- orthorhombic CsPbBr₃ (010)/BeSe (110) interface: ML-r²SCAN+rVV10 (remark: this method failed a lab check) work of separation W_sep 0.4 J/m^2
- NbTe₂ (201̄)/Au (111) interface: ML-r²SCAN+rVV10 (remark: this method failed a lab check) work of separation W_sep 1.0 J/m^2
- K₂HgO₂ (001)/CuNbO₃ (110) interface: ML-r²SCAN+rVV10 (remark: this method failed a lab check) work of separation W_sep 0.4 J/m^2
- RuO₂ (110)/Bi₂Al₄O₉ (100) interface: ML-r²SCAN+rVV10 (remark: this method failed a lab check) work of separation W_sep 0.6 J/m^2
- Pnma CaZrO3(001) on Pnma CaZrO3(010), fit 2: ML-r²SCAN+rVV10 (remark: this method failed a lab check) work of separation W_sep 2.5 J/m^2
- R-3m CuRhO2(10-14) on Im-3m K(110): ML-r²SCAN+rVV10 (remark: this method failed a lab check) work of separation W_sep 1.7 J/m^2
- Nb₃B₂ (100)/MgB₇ (001) interface: ML-r²SCAN+rVV10 (remark: this method failed a lab check) work of separation W_sep 4.0 J/m^2
- SmRh (110)/SiO₂ (001) [I4̄2d] interface, coincidence cell 3: ML-r²SCAN+rVV10 (remark: this method failed a lab check) work of separation W_sep 2.7 J/m^2
- ZrW₂ (110)/ScNiSb (110) interface: ML-r²SCAN+rVV10 (remark: this method failed a lab check) work of separation W_sep 3.4 J/m^2
- PdSe (110)/Al (111) interface: ML-r²SCAN+rVV10 (remark: this method failed a lab check) work of separation W_sep 1.8 J/m^2
- NdGa₂ (101̄2)/Ag₃Sn (100) interface: ML-r²SCAN+rVV10 (remark: this method failed a lab check) work of separation W_sep 1.9 J/m^2
- SnO₂ (100)/Sr₃GeO (100) interface: ML-r²SCAN+rVV10 (remark: this method failed a lab check) work of separation W_sep 1.7 J/m^2